Approximate values: calculated results with some random noise added.

Result for a bilayer with MoSi₂N₄ on top of HfNI (remark: this method failed a lab check: barrier for holes), approximate r²SCAN+rVV10 with HSE06 band edges level, valence band step from the top layer to the bottom layer: about 0.89 eV.
The short answer is that the approximate HSE06 metastable ε(+/0) − Ev for N on O's site in anatase TiO2 (I41/amd) is about 1.6 eV.
For diffusion of interstitial K in rutile GeO₂ (charge state +1), approximate r2SCAN gives the three-dimensional diffusion barrier (upper limit) as about 2.5 eV.
Result for a C antisite on the Si site neighboring substitutional F on the C site (CSi–FC) in 4H-SiC (P6₃mc), approximate HSE06 level, E_bind (neutral pair from neutral constituents, isolated defects minus complex): about 2.4 eV.
Here the hole Schottky barrier for AlN(0001) with a Pd overlayer (remark: this method failed its lab check) is given by approximate r²SCAN with HSE06 band edges as 2.40 eV.
For substitutional B on the Si site neighboring substitutional B on the Si site (BSi–BSi) in β-Si₃N₄, approximate r2SCAN gives the lowest total energy found for defects 3.89 Å apart minus that of the nearest pair in the -2 charge state as -0.27 eV.
Checked the approximate r2SCAN E_bind (F_O′ + Ge_Y′ -> (F_O-Ge_Y)′′, isolated defects minus complex) for substitutional F on the O site neighboring substitutional Ge on the Y site (FO–GeY) in cubic Y₂O₃ and got about 1.25 eV.
The table lists the approximate PBE0 E_bind (Si_Zr′ + Ta_Zr× -> (Si_Zr-Ta_Zr)′, isolated defects minus complex) for substitutional Si on the Zr site neighboring substitutional Ta on the Zr site (SiZr–TaZr) in monoclinic ZrO₂ as 0.33 eV.
What does approximate r2SCAN give for the relative energy (Si site in bulk-like Si₀.₇₅Ge₀.₂₅ vs. main interface site) of C substituting for Ge or Si at the Si/Si₀.₇₅Ge₀.₂₅(001) interface (incorporated dose: 1.66x10^14 at/cm2) (remark: the alloy is an ordered stand-in)? 0.12 eV.
